YGa<sub>2</sub>(0001) (P6/mmm) on top of RbCl(100) (Fm-3m) was studied in ML-r2SCAN+rVV10, where its interface dipole (ID) equals 2.55 eV.
Cr<sub>2</sub>AlC(10-10) (P6<sub>3</sub>/mmc) on top of LiO(10-10) (P6<sub>3</sub>/mmc) was studied in ML-r2SCAN+rVV10, where its interface dipole (ID) equals 1.83 eV.
Within ML-r2SCAN+rVV10, Pnma Sr2Sn(001) on R-3m CsICl2(11-20) is found to have an interface dipole (ID) of -1.35 eV.
PaN(111) (Fm-3m) on top of BiTaO<sub>4</sub>(010) (Pnna) was studied in ML-r2SCAN+rVV10, where its interface dipole (ID) equals 0.71 eV.
Re(10-11) (P6<sub>3</sub>/mmc) on top of KPrS<sub>2</sub>(10-14) (R-3m) was studied in ML-r2SCAN+rVV10, where its interface dipole (ID) equals 2.26 eV.
Within ML-r2SCAN+rVV10, Ba<sub>3</sub>SiO<sub>5</sub>(110) (I4/mcm) on top of MoTe<sub>2</sub>(0001) (P6<sub>3</sub>/mmc), coincidence cell 2 is found to have an interface dipole (ID) of -0.92 eV.
Within ML-r2SCAN+rVV10, BAs(110) (F-43m) on top of BaTe(100) (Fm-3m) is found to have an interface dipole (ID) of 1.30 eV.
ZrSi<sub>2</sub>(010) (Cmcm) on top of ScNiBi(110) (F-43m) was studied in ML-r2SCAN+rVV10, where its interface dipole (ID) equals 0.78 eV.
ZrRh<sub>3</sub>(111) (Pm-3m) on top of BaCu<sub>2</sub>Se<sub>2</sub>(001) (Pnma) was studied in ML-r2SCAN+rVV10, where its interface dipole (ID) equals -0.34 eV.
Within ML-r2SCAN+rVV10, Cu<sub>2</sub>ZnGeTe<sub>4</sub>(001) (I-4) on top of BN(0001) (P6<sub>3</sub>/mmc) is found to have an interface dipole (ID) of 0.39 eV.
FeCo(110) (Pm-3m) on top of Li<sub>3</sub>P(0001) (P6<sub>3</sub>/mmc) was studied in ML-r2SCAN+rVV10, where its interface dipole (ID) equals 2.87 eV.
P63mc CdBr2(0001) [4H polytype] on F-43m SiGe(110) was studied in ML-r2SCAN+rVV10, where its interface dipole (ID) equals -0.15 eV.